Sr4BiRuO8 [Cmmm], at 300 K by ML-r2SCAN+U -> κ<sub>L</sub> (isotopically pure) 1.62 W/(m·K)
Ba2CaIrF8 [R3], at 300 K by ML-DFT-r2SCAN -> κ<sub>L</sub> (isotopically pure) 1.38 W/(m·K)
CAs [P6<sub>3</sub>mc], temperature: 300 by ML-r2SCAN+rVV10 -> directionally averaged lattice thermal conductivity κ<sub>l</sub> at 300 K for a monoisotopic composition (Peierls–Boltzmann equation, r2SCAN) 222 W/(m·K)
Sn<sub>5</sub>Cu<sub>4</sub>Zn<sub>2</sub>GeS<sub>3</sub>O<sub>10</sub> [Cc], temperature: 300 by ML-DFT-r2SCAN -> directionally averaged lattice thermal conductivity κ<sub>l</sub> at 300 K for a monoisotopic composition (Peierls–Boltzmann equation, r2SCAN) 0.86 W/(m·K)